Estimates for ideal, clean interfaces

Compound & Functional & Remark & Work of separation [J/m²] \\
\hline
cubic Ge(100) covered by tetragonal CuAl₂(101) & surrogate r²SCAN+rVV10 & this method failed a lab check: work of separation & 1.7 \\
orthorhombic GeAsSe(001) covered by tetragonal ZrSiS(001) & surrogate r²SCAN+rVV10 & this method failed a lab check: work of separation & 0.4 \\
P63/mmc Hf2S(0001) on Fd-3m HfMo2(100) & surrogate r²SCAN+rVV10 & - & 4.2 \\
bcc Na(100) covered by tetragonal BaNb₄O₆(001) & surrogate r²SCAN+rVV10 & - & 1.4 \\